Formula; Symmetry; System; Functional; Remark; Result
monoclinic Sc4Ti2C3S3; #15; -; ML-r2SCAN meta-GGA; -; estimated bandgap 0.0 eV
monoclinic Ga2Nd2GeO8; #12; -; ML-r2SCAN meta-GGA; -; electron effective mass 0.4 m₀
cubic copper indium oxide Cu3InO3; #214; -; ML-r2SCAN meta-GGA; -; ε_s 12
trigonal potassium rubidium ruthenium oxide K3Rb3Ru2O10; #152; -; ML-r2SCAN meta-GGA; -; electron effective mass 15 m₀
tetragonal K5CuO2C; #123; -; ML-r2SCAN meta-GGA; -; electron effective mass 1.1 m₀
monoclinic SrZnAs2O5; #15; -; ML-r2SCAN meta-GGA; -; estimated bandgap 3.8 eV
MnGa(001) on top of AlInP2(100) [zincblende (110)]; -; -; ML-r²SCAN+rVV10; this method failed a lab check; work of separation W_sep 2.3 J/m2
rhombohedral SbGeS3 (01-12); #148; -; ML-r²SCAN+rVV10; -; ionisation energy 5.5 eV
tetragonal lithium scandium aluminum oxide Li2ScAlO4; #121; -; ML-HSE06 hybrid DFT; -; estimated bandgap 6.4 eV
ScGa on AlN(10-10); -; -; ML-r²SCAN with HSE06 band edges; this method failed a lab check; E_c − E_F at the interface 2.4 eV
Tm3Au3Sb4; I-43d; Si on Sb's site, in the growth that favours it most; ML-r²SCAN with HSE06 band edges; further charges may be stable; formation energy for E_F in the middle of the band gap 0.9 eV
tetragonal CaGaAlGeN4; #82; -; ML-r²SCAN, quasi-harmonic to first order; -; direction-averaged linear expansion coefficient α_L(300 K) computed with the r2SCAN functional 5 10⁻⁶/K
glassy Co31Fe27Y22P20; -; -; ML-r2SCAN meta-GGA; a learned potential made the glass; energy of formation ΔE_f -0.4 eV per atom
cubic rhodium gallium phosphide Rh4GaP12; #204; -; ML-r²SCAN+rVV10; -; heat of formation -0.5 eV per atom
junction between GaSb0.5625As0.4375 and Al0.4375In0.5625P on a (110) GaAs substrate; -; -; ML-HSE06 + spin-orbit coupling; this method failed a lab check; conduction band step from GaAs0.4375Sb0.5625 to In0.5625Al0.4375P 0.1 eV
Tl2O2(TeO3); Aem2; -; ML-r²SCAN and r²SCAN+rVV10; -; ε_s 18